Estimated by a model fitted to DFT

1. Be(0001)/WSi-terminated W5Si3(110) (W5Si3 structure): ML-estimated r²SCAN+rVV10 (remark: this method has passed no lab check, and failed one on pairs that react) ideal work of separation 4.18 J/m²
2. Li3Sb(110) [Fm-3m] covered by ScAl3(110) [Pm-3m]: ML-estimated r²SCAN+rVV10 (remark: this method failed a lab check: work of separation) ideal work of separation 1.22 J/m²
3. Pm-3m PrB6(111) on Pnna BiNbO4(100): ML-estimated r²SCAN+rVV10 (remark: this method failed a lab check: work of separation) ideal work of separation 1.26 J/m²
4. LaYO3(100) [Pnma] covered by Nb3Si2(110) [P4/mbm]: ML-estimated r²SCAN+rVV10 (remark: this method failed a lab check: work of separation) ideal work of separation 2.01 J/m²
5. InOF(101) [Fddd] covered by LiAlGe(110) [F-43m]: ML-estimated r²SCAN+rVV10 ideal work of separation 2.03 J/m²
6. Ru5Si3(100) [Pbam] covered by NbRh3(100) [Pm-3m]: ML-estimated r²SCAN+rVV10 ideal work of separation 5.05 J/m²
7. LaPd3(110) [Pm-3m] covered by BaMoO3(100) [Pm-3m]: ML-estimated r²SCAN+rVV10 ideal work of separation 2.17 J/m²
8. LuNbO4(110) [C2/c] covered by Li(100) [Im-3m]: ML-estimated r²SCAN+rVV10 (remark: this method failed a lab check: work of separation) ideal work of separation 1.34 J/m²